Estimates for ideal, clean interfaces

P63/mmc WS2(0001) on 4H SiC(0001)B; ML-predicted r²SCAN+rVV10; work of separation 0.61 J/m²
Sr(111) on Sn-ended Zr2SnC(0001) (211 MAX structure); ML-predicted r²SCAN+rVV10 (remark: this method has passed no lab check, and failed one on pairs that react); work of separation 2.07 J/m²
titanium nitride (100) with a ZrNi₃(101̄0) overlayer; ML-predicted r²SCAN+rVV10; work of separation 2.6 J/m²
I4/mmm TiH2(101) on P4/mmm NbRu(110); ML-predicted r²SCAN+rVV10; work of separation 3.37 J/m²
NaHoS₂(0001) with a sodium oxide (111) overlayer; ML-predicted r²SCAN+rVV10; work of separation 0.89 J/m²
molybdenum(110) deposited on C49-type hafnium disilicide (101); ML-predicted r²SCAN+rVV10 (remark: this method has passed no lab check, and failed one on pairs that react); work of separation 3.91 J/m²
rubidium germanium iodide (100) with a calcium molybdate (001) overlayer; ML-predicted r²SCAN+rVV10; work of separation 0.27 J/m²
I4/mcm Zr2Ni(110) on P6/mmm YCu5(11-21); ML-predicted r²SCAN+rVV10; work of separation 3.21 J/m²